Read every value below as a machine-learned estimate of what the stated method would give, not as a calculation or measurement. Some random noise has been added.

Q: What is the surrogate r2SCAN interface segregation energy (lowest-energy interface site minus semiconductor bulk site) for the a-Al0.6Hf0.4O1.7/SiGe(001) interface with the cobalt interstitial (remark: an idealized interface; a learned potential made the glass)? A: about -0.89 eV.
The table lists the surrogate HSE06 interstitial trapping energy (energy before capture minus energy after, neutral charge states throughout) for an interstitial fluorine atom bound to the vacancy-centred Be3V cluster in α-germanium as 3.7 eV.
For Br on C's site next to Mg on Si's site in 4H-SiC (P63mc), surrogate HSE06 gives the association energy (neutral pair from neutral constituents, positive if bound) as 4.8 eV.
Evaluating the binding energy of the added interstitial for interstitial molybdenum trapped by the Mg3V complex in diamond-cubic Ge (Fd-3m) (remark: all defects neutral) with surrogate HSE06 gives 2.4 eV.
The surrogate r2SCAN dopant segregation energy (positive if the dopant prefers the semiconductor interior to every interface site) for the W/Ge(001) heterointerface hosting substitutional bismuth on the Ge site (remark: an idealized interface) is -1.2 eV.
Entry for the V$_{\mathrm{O}}$–As$_{\mathrm{Al}}$ complex in θ-aluminum oxide (C2/m, no. 12): surrogate HSE06 binding energy (positive if they attract) (between neutral defects) = about 3.9 eV.
The surrogate HSE06 number for the binding energy (positive if they attract) (between neutral defects) of Sc on Ga's site next to interstitial Sc in β-Ga2O3 (C2/m) is 0.1 eV.
Question: For bixbyite-structured Y2O3(110) covered first with 6.3 atoms of manganese per square nanometre and then with Mo(110) (remark: this method failed a lab check: a work of adhesion's change between two substrates), what is the relaxed work of separation (impurity left on the energetically preferred surface) in surrogate r2SCAN+rVV10? Answer: about 2.79 J m⁻².
The surrogate r2SCAN value of the solute segregation energy (energy with the dopant at its preferred interface site less that with it in the semiconductor) for an extra tungsten atom between lattice sites at an interface site in the Sr5Ge3/Si(110) stack (remark: an idealized interface) is about -2.26 eV.
Next is an overlayer of Re(0001) on MnP-structured PdSi(011) with fluorine at an areal density of 8.9 nm^-2 at the buried interface (remark: this method has passed no lab check, and failed one on pairs that react), where surrogate r2SCAN+rVV10 puts the relaxed work of separation (impurity left on the energetically preferred surface) at 0.81 J m⁻².
Our surrogate HSE06 estimate of the binding energy E$_{b}$ for neutral defects (positive means attraction) for a pair made of substitutional bismuth and an aluminum interstitial in diamond cubic silicon (Fd$\bar{3}$m) is -0.12 eV.
For the pair binding energy for neutral pair from neutral constituents (energy cost of separating the pair) of manganese at an interstitial site paired with silver on a lattice site in Ge, surrogate HSE06 yields 2.01 eV.
